Estimates from a network trained on simulations for known or invented materials.

Q: What does ML-DFT-r2SCAN give for Mg8 Pt2 Sn1 (C2/m)?
A: The negative ratio of transverse to axial strain is 0.31.

Task: estimate the ML-r2SCAN+rVV10 result for cubic V$_{3}$Sb(100) deposited on cubic CdSe(110).
Answer: closest atomic contact across the interface 2.4 Å

Task: estimate the ML-r2SCAN+rVV10 result for Mg1 P1 S2 Te1 (C2/m) (at a temperature of 300 K).
Answer: Wigner coherence term as a percentage of total κ$_{L}$ 3

Q: What does ML-r2SCAN+U give for Fe1 Mg1 Mn3 O8 (C2/m)?
A: The saturation magnetization is 0.43 T.

Q: What does ML-DFT-r2SCAN give for Al12 Au18 Ga24 La4 Sc3 Sr6 (Pmm2)?
A: The interband contribution to ε$_{2}$ at 0.75 eV is 37.

Q: What does ML-r2SCAN+rVV10 give for Co1 Fe1 Sr2 (R3m)?
A: The λ × ρ$_{0}$ is 31 ×10⁻¹⁶ Ω m².

Q: What does ML-DFT-r2SCAN give for Ni3 Pt3 Rh5 Ti5 (Cmcm)?
A: The density of states at the Fermi energy is 0.53 per eV per atom.

Q: What does ML-DFT-r2SCAN give for Al3 Ta4 (P6/mmm)?
A: The Young's modulus E is 264 GPa.